Surrogate-model predictions

Crystal, Theory, Remark, Work of separation [J/m²]
AuSn(101̄0) on a Li₂S(111) substrate, ML-estimated r2SCAN+rVV10, this method failed a lab check: work of separation, 0.42
Pd(111) on a cubic CuI(110) substrate, ML-estimated r2SCAN+rVV10, this method failed a lab check: work of separation, 1.36
SrNbO₃(010) on a BaZrO₃(110) substrate, ML-estimated r2SCAN+rVV10, this method failed a lab check: work of separation, 1.69
P42/ncm AuBr(001) on P42/mnm TiO2(100), ML-estimated r2SCAN+rVV10, -, 0.2
CoAl(110) on OsO2(101) (rutile structure), ML-estimated r2SCAN+rVV10, "this method has passed no lab check, and failed one on pairs that react", 2.94
NiGe(011) on a Nb₃Au(100) substrate, ML-estimated r2SCAN+rVV10, -, 3.78
Cd(101̄0) on a hexagonal NbN(101̄1) substrate, ML-estimated r2SCAN+rVV10, -, 2.56
CuAl(001) on a VTc(100) substrate, ML-estimated r2SCAN+rVV10, -, 4